Approximate values: calculated results with some random noise added.

The approximate hybrid DFT (HSE06) number for the association energy (Fermi energy at the valence band edge, > 0 is attractive) of a defect pair of Si-site Ga and Ge-site P (Ga_Si–P_Ge) in zinc blende Si0.5Ge0.5 (ordered alloy) is 1.2 eV.
Turning to Ga on Si's site next to P on Si's site in zinc-blende SiGe (F-43m, an ordered alloy) (remark: Ga_Si–P_Si(0) can rearrange into a lower defect; P_Si(+1) can rearrange into a lower defect), the approximate hybrid DFT (HSE06) association energy (Fermi energy at the conduction band edge, > 0 is attractive) amounts to 0.45 eV.
Within the approximate DFT (r2SCAN) approximation, the association energy ((B_C–Cl_C)^+ formed from B_C^- + Cl_C^2+, > 0 is attractive) for a defect pair of C-site B and C-site Cl (B_C–Cl_C) in 4H-silicon carbide takes the value 1.05 eV.
The value we adopt for the approximate DFT (r2SCAN) association energy ((Ga_Al–Li_Al)^- formed from Ga_Al^0 + Li_Al^-, > 0 is attractive) of a defect pair of Al-site Ga and Al-site Li (Ga_Al–Li_Al) in aluminum nitride is about -0.23 eV.
Q: What is the approximate hybrid DFT (HSE06) association energy ((Ca_Y–v_Y)^- formed from Ca_Y^- + v_Y^0, > 0 is attractive) for a defect pair of Y-site Ca and an Y vacancy defect (Ca_Y–v_Y) in bixbyite yttrium oxide (remark: the host may rearrange around Ca_Y–v_Y(-1))? A: about 0.08 eV.
The short answer is that the approximate hybrid DFT (HSE06) association energy ((B_Ge–Sb_Ge)^0 formed from B_Ge^- + Sb_Ge^+, > 0 is attractive) for B on Ge's site next to Sb on Ge's site in diamond-cubic Ge (Fd-3m) is 0.15 eV.
The approximate hybrid DFT (HSE06) functional places the association energy ((B_Ga–v_Ga)^+ formed from B_Ga^0 + v_Ga^+, > 0 is attractive) for a defect pair of Ga-site B and a Ga vacancy defect (B_Ga–v_Ga) in gallium nitride (remark: B_Ga–v_Ga can rearrange into a lower defect) at 0.68 eV.
Our approximate DFT (r2SCAN) estimate of the association energy ((Ti_Ga–v_O)^3+ formed from Ti_Ga^+ + v_O^2+, > 0 is attractive) for a defect pair of Ga-site Ti and an O vacancy defect (Ti_Ga–v_O) in β-gallium oxide is -0.59 eV.
If you need the association energy ((N_O–N_O)^2+ formed from N_O^+ + N_O^+, > 0 is attractive) for a defect pair of O-site N and O-site N (N_O–N_O) in ordered Hf0.5Zr0.5O2 (Pc, no. 7, ordered alloy), approximate PBE0 gives 3.07 eV.
According to approximate hybrid DFT (HSE06), the association energy (Fermi energy at mid-gap, > 0 is attractive) for a defect pair of Ga-site Al and Ga-site Be (Al_Ga–Be_Ga) in beta-gallium oxide equals 0.20 eV.
For the association energy ((C_O–Sr_Hf)^3- formed from C_O^- + Sr_Hf^2-, > 0 is attractive) for C on O's site next to Sr on Hf's site in monoclinic HfO2 (P21/c), the approximate hybrid DFT (HSE06) value is -0.6 eV.
